Machine-learning estimates, not calculations

Within surrogate HSE06, a defect pair of a barium substitutional on germanium and a vanadium interstitial defect in rutile GeO<sub>2</sub> is found to have a binding energy (positive if they attract) (Ba_Ge(-2) + vanadium_i(+3) → Ba_Ge–vanadium_i(+1)) of 3.12 eV.
Within ML-estimated HSE06, a titanium–lithium defect pair (Ti<sub>In</sub>–Li<sub>i</sub>) in indium gallium zinc oxide (InGaZnO<sub>4</sub>) (P2/m) (long-range-ordered alloy) is found to have a binding energy (positive if they attract) (between neutral defects) of -0.25 eV.
Within ML-predicted HSE06, Be on Al's site next to a vacancy of O in alpha-Al2O3 (R-3c) is found to have a binding energy (positive if they attract) (Be_Al(0) + v_O(+2) → Be_Al–v_O(+2)) of 1.25 eV.
A vacancy–manganese defect pair (V<sub>O</sub>–Mn<sub>i</sub>) in beta-Ga<sub>2</sub>O<sub>3</sub> was studied in ML-predicted HSE06, where its binding energy (positive if they attract) (v_O(+2) + Mn_i(+2) → v_O–Mn_i(+4)) equals -1.08 eV.
Zn on Mg's site next to interstitial Na in MgO (Fm-3m) was studied in surrogate HSE06, where its binding energy (positive if they attract) (Zn_Mg(+1) + Na_i(+1) → Zn_Mg–Na_i(+2)) equals -0.2 eV.
Within ML-estimated HSE06, a chlorine–sodium defect pair (Cl<sub>O</sub>–Na<sub>i</sub>) in C-type Sc<sub>2</sub>O<sub>3</sub> is found to have a binding energy (positive if they attract) (between neutral defects) of 0.74 eV.
A carbon–magnesium defect pair (C<sub>N</sub>–Mg<sub>Si</sub>) in β-Si<sub>3</sub>N<sub>4</sub> was studied in ML-HSE06, where its binding energy (positive if they attract) (C_N(+1) + Mg_Si(-1) → C_N–Mg_Si(0)) equals 1.28 eV.
Within estimated HSE06, a molybdenum–tungsten defect pair (Mo<sub>Ce</sub>–W<sub>Ce</sub>) in ceria (CeO<sub>2</sub>) is found to have a binding energy (positive if they attract) (Mo_Ce(+2) + W_Ce(+2) → Mo_Ce–W_Ce(+4)) of 0.14 eV.
Within ML-HSE06, Lu on Hf's site next to Mg on Hf's site in monoclinic HfO2 (P21/c) is found to have a binding energy (positive if they attract) (Lu_Hf(0) + Mg_Hf(+1) → Lu_Hf–Mg_Hf(+1)) of 0.76 eV.
An indium–zirconium defect pair (In<sub>Al</sub>–Zr<sub>Al</sub>) in aluminum nitride (AlN) was studied in ML-estimated HSE06, where its binding energy (positive if they attract) (between neutral defects) equals 0.08 eV.
A lithium–hydrogen defect pair (Li<sub>Zr</sub>–H<sub>i</sub>) in zircon-type ZrSiO<sub>4</sub> was studied in ML-HSE06, where its binding energy (positive if they attract) (Li_Zr(-1) + H_i(+1) → Li_Zr–H_i(0)) equals 1.44 eV.
Within ML-estimated HSE06, a phosphorus–tin defect pair (P<sub>S</sub>–Sn<sub>Mo</sub>) in molybdenite (MoS<sub>2</sub>) (P6<sub>3</sub>/mmc) is found to have a binding energy (positive if they attract) (P_S(-1) + Sn_Mo(0) → P_S–Sn_Mo(-1)) of 0.31 eV.
Hf on In's site next to interstitial Ni in CuAu-I ordered InGaAs2 (P-4m2) (an ordered alloy) was studied in ML-HSE06, where its binding energy (positive if they attract) (Fermi level at mid-gap) equals 0.12 eV.
Within ML-HSE06, a molybdenum–scandium defect pair (Mo<sub>Zn</sub>–Sc<sub>Zn</sub>) in zinc telluride (ZnTe) is found to have a binding energy (positive if they attract) (Mo_Zn(+1) + Sc_Zn(+1) → Mo_Zn–Sc_Zn(+2)) of -0.15 eV.
An oxygen–iron defect pair (O<sub>Si</sub>–Fe<sub>i</sub>) in Si was studied in ML-predicted HSE06, where its binding energy (positive if they attract) (O_Si(0) + Fe_i(+1) → O_Si–Fe_i(+1)) equals 1.28 eV.
Within estimated HSE06, a gallium–vacancy defect pair (Ga<sub>Ti</sub>–V<sub>Sr</sub>) in tetragonal SrTiO<sub>3</sub> is found to have a binding energy (positive if they attract) (Ga_Ti(-1) + v_Sr(0) → Ga_Ti–v_Sr(-1)) of 0.26 eV.
Within surrogate HSE06, a tin–beryllium defect pair (Sn<sub>Ge</sub>–Be<sub>i</sub>) in Ge is found to have a binding energy (positive if they attract) (Fermi level at mid-gap) of 0.14 eV.
A chlorine–chlorine defect pair (Cl<sub>Si</sub>–Cl<sub>Si</sub>) in 4H-SiC (P6<sub>3</sub>mc) was studied in surrogate HSE06, where its binding energy (positive if they attract) (Cl_Si(-1) + Cl_Si(-1) → Cl_Si–Cl_Si(-2)) equals 1.4 eV.
F on O's site next to S on O's site in α-quartz SiO2 (P3221) was studied in estimated HSE06, where its binding energy (positive if they attract) (between neutral defects) equals 0.53 eV.
Within ML-estimated HSE06, an indium–scandium defect pair (In<sub>Zr</sub>–Sc<sub>Zr</sub>) in m-ZrO<sub>2</sub> is found to have a binding energy (positive if they attract) (between neutral defects) of 1.02 eV.
Within ML-predicted HSE06, a beryllium–tellurium defect pair (Be<sub>Ti</sub>–Te<sub>O</sub>) in anatase (TiO<sub>2</sub>) is found to have a binding energy (positive if they attract) (Be_Ti(-2) + Te_O(+2) → Be_Ti–Te_O(0)) of 2.01 eV.
Within ML-HSE06, an aluminum–tungsten defect pair (Al<sub>Hf</sub>–W<sub>Hf</sub>) in ordered Hf<sub>0.5</sub>Zr<sub>0.5</sub>O<sub>2</sub> (Pc) (long-range-ordered alloy) is found to have a binding energy (positive if they attract) (Al_Hf(-1) + W_Hf(-1) → Al_Hf–W_Hf(-2)) of -0.05 eV.
Within ML-estimated HSE06, Se on O's site next to Y on Be's site in wurtzite BeO (P63mc) is found to have a binding energy (positive if they attract) (Fermi level at the conduction band's bottom) of 1.43 eV.
A phosphorus–yttrium defect pair (P<sub>Ga</sub>–Y<sub>Ga</sub>) in gallium nitride (GaN) was studied in ML-predicted HSE06, where its binding energy (positive if they attract) (P_Ga(0) + Y_Ga(0) → P_Ga–Y_Ga(0)) equals 0.54 eV.